{"formula": "amorphous B2O3 on Ga2AsP", "xc": "ML-r²SCAN with hybrid band edges", "remark": "a learned potential made the glass; this method failed a lab check", "conduction band step from Ga2AsP to B2O3 [eV]": 3.90}